Surrogate-model predictions for possibly hypothetical materials (not first-principles results)

Rh2Fe4Pt5 in C2/m
functional: ML-r2SCAN
transport spin polarisation: 51 %

Cs2MnWN4 in Pmma
functional: ML-r2SCAN
transport spin polarisation: 33 %

BiCu3Mn4O12 in Im-3
functional: ML-r2SCAN+U
transport spin polarisation: 100 %

Cu5Au2Ga in I4/mmm
functional: ML-r2SCAN
transport spin polarisation: 19 %